# Estimates from a network trained on simulations for materials that may not exist

La₃GaO₆ (space group Cmc2₁, #36), N_O defect, in the growth that favours it most by ML-r2SCAN with HSE06 band edges (remark: further charges may be stable) → E_form (EF at midgap) 1.83 eV